Estimated by a model fitted to DFT

ML-r²SCAN+rVV10 predicts that TlInSe2(100) grown on InSe(0001) (P-6m2) has an ideal work of separation (W_sep) of 0.21 J m-2.
ML-r²SCAN+rVV10 gives Zr3Te(100) grown on Ca3WO6(001) (remark: this method failed a lab check: work of separation) an ideal work of separation (W_sep) of 2.34 J m-2.
ML-r²SCAN+rVV10 gives a film of Ti(0001) on PbWO4(001) (scheelite type) (remark: this method failed a lab check: a work of adhesion's change between two substrates) a separation work of 3.11 J m-2.
ML-r²SCAN+rVV10 gives PtSe2(0001) grown on WN(0001) an ideal work of separation (W_sep) of 1.95 J m-2.
ML-r²SCAN+rVV10 gives Cu2SiSe3(010) grown on TlI(001) an ideal work of separation (W_sep) of 0.38 J m-2.
ML-r²SCAN+rVV10 gives a film of Al(001) on Ti-terminated Ti3AlC2(0001) (312 MAX type) (remark: this method has passed no lab check, and failed one on pairs that react) a separation work of 3.99 J m-2.
ML-r²SCAN+rVV10 predicts that TaN(10-11) (P-62m) grown on TmMg(110) has an ideal work of separation (W_sep) of 3.25 J m-2.
ML-r²SCAN+rVV10 gives HfB2(11-20) grown on MoSe2(0001) (remark: this method failed a lab check: work of separation) an ideal work of separation (W_sep) of 0.82 J m-2.
ML-r²SCAN+rVV10 predicts that R3m MoS2(0001) on I-4 ZnAl2Se4(100) has an ideal work of separation (W_sep) of 0.16 J m-2.
ML-r²SCAN+rVV10 predicts that AgI(100) grown on monoclinic Al2O3(100) has an ideal work of separation (W_sep) of 0.26 J m-2.
ML-r²SCAN+rVV10 gives P63/mmc NiSb(10-11) on Cmcm Ta3N5(023) (remark: this method failed a lab check: work of separation) an ideal work of separation (W_sep) of 1.72 J m-2.
ML-r²SCAN+rVV10 predicts that MnSb(10-10) grown on Ge(100) (remark: this method failed a lab check: work of separation) has an ideal work of separation (W_sep) of 1.59 J m-2.
ML-r²SCAN+rVV10 gives Fd-3m MgCu2(111) on F-43m CdS(100) (remark: this method failed a lab check: work of separation) an ideal work of separation (W_sep) of 1.96 J m-2.
ML-r²SCAN+rVV10 gives Na2Te(111) grown on Th3N4(0001) an ideal work of separation (W_sep) of 0.39 J m-2.
ML-r²SCAN+rVV10 gives Ca4Al6O13(100) grown on KGa3(112) an ideal work of separation (W_sep) of 0.81 J m-2.
ML-r²SCAN+rVV10 gives Pnma NdRhO3(100) on R3c BiAlO3(11-20) an ideal work of separation (W_sep) of 2.96 J m-2.
ML-r²SCAN+rVV10 gives CoAl(100) grown on β-W(100) an ideal work of separation (W_sep) of 6.21 J m-2.
ML-r²SCAN+rVV10 gives rhombohedral Ga2O3(10-11) grown on BaNiO3(11-20) an ideal work of separation (W_sep) of 1 J m-2.
ML-r²SCAN+rVV10 gives Pm-3m Sc3InN(100) on P4/mmm FePd(101) an ideal work of separation (W_sep) of 3.15 J m-2.
ML-r²SCAN+rVV10 predicts that P63/mmc TlInS2(0001) on C2221 Y3TaO7(110) has an ideal work of separation (W_sep) of 0.38 J m-2.
ML-r²SCAN+rVV10 gives cubic CdSe(110) grown on Ba2BiSbO6(10-14) an ideal work of separation (W_sep) of 0.58 J m-2.
ML-r²SCAN+rVV10 gives hexagonal Co(0001) grown on Ca(111) an ideal work of separation (W_sep) of 2.57 J m-2.
ML-r²SCAN+rVV10 predicts that TiSi2(001) (Fddd) grown on BaMoO3(100) has an ideal work of separation (W_sep) of 2.63 J m-2.
ML-r²SCAN+rVV10 predicts that Ta2Ni(211) grown on RbLaS2(10-14) (remark: this method failed a lab check: work of separation) has an ideal work of separation (W_sep) of 1.58 J m-2.